# Properties predicted by machine learning for possibly hypothetical materials

Within ML-r²SCAN, AsInP (0001) [P6<sub>3</sub>/mmc] is found to have a valence band maximum below the vacuum level of 5.33 eV.
The (001) surface of RuAsS [Pnma] was studied in ML-LDA, where its valence band maximum below the vacuum level equals 5.24 eV.
Within ML-r²SCAN, the (11-1) surface of Ag2ScAlO4 [P2/m] is found to have a valence band maximum below the vacuum level of 5.24 eV.
Zn<sub>2</sub>AlSbTe<sub>2</sub> (100) [Imm2] was studied in ML-r2SCAN+rVV10, where its valence band maximum below the vacuum level equals 5.19 eV.
SnOS (101) [Pm] was studied in ML-r²SCAN, where its valence band maximum below the vacuum level equals 6.86 eV.
Hg<sub>2</sub>TlVO<sub>4</sub> (101) [I-42m] was studied in ML-r²SCAN, where its valence band maximum below the vacuum level equals 5.73 eV.
Within ML-r²SCAN, Ir<sub>2</sub>SiP<sub>6</sub> (010) [P2<sub>1</sub>/c] is found to have a valence band maximum below the vacuum level of 5.39 eV.
Within ML-r²SCAN, Na<sub>5</sub>Ca<sub>2</sub>ScPt<sub>2</sub>O<sub>10</sub> (100) [Pmn2<sub>1</sub>] is found to have a valence band maximum below the vacuum level of 3.48 eV.
LaNa(CO<sub>3</sub>)<sub>2</sub> (112) [C2/c] was studied in ML-r²SCAN, where its valence band maximum below the vacuum level equals 6.35 eV.
Within ML-r²SCAN, magnesium cyanamide (101) [I-4m2] is found to have a valence band maximum below the vacuum level of 5.43 eV.
The (101) facet of In₂MgSiTe₄ [I4̄2m] was studied in ML-r2SCAN+rVV10, where its valence band maximum below the vacuum level equals 4.66 eV.
Na<sub>6</sub>Cd<sub>6</sub>AsP<sub>5</sub> (1-10) [P-1] was studied in ML-r²SCAN, where its valence band maximum below the vacuum level equals 3.45 eV.
The (001) surface of Mg5Al5In5Te12Se8 [P21] was studied in ML-r2SCAN+rVV10, where its valence band maximum below the vacuum level equals 5.80 eV.
MoPoTe (11-20) [P6<sub>3</sub>mc] was studied in ML-r2SCAN+rVV10, where its valence band maximum below the vacuum level equals 4.73 eV.
BaSn(SO<sub>4</sub>)<sub>2</sub> (0001) [P-3] was studied in ML-r²SCAN, where its valence band maximum below the vacuum level equals 5.41 eV.
Within ML-r2SCAN+rVV10, Na<sub>3</sub>Y<sub>3</sub>(AcO<sub>3</sub>)<sub>4</sub> (11-20) [P6<sub>3</sub>mc] is found to have a valence band maximum below the vacuum level of 4.20 eV.